Output of a DFT surrogate for materials that may not exist:

C8H6Cl3NO [Pc, #7] | ML-r2SCAN+rVV10 shifted to the HSE06 gap | birefringence at 589 nm: 0.31
C8H4F4N2O [P-1, #2] | ML-r2SCAN+rVV10 shifted to the HSE06 gap | birefringence at 589 nm: 0.57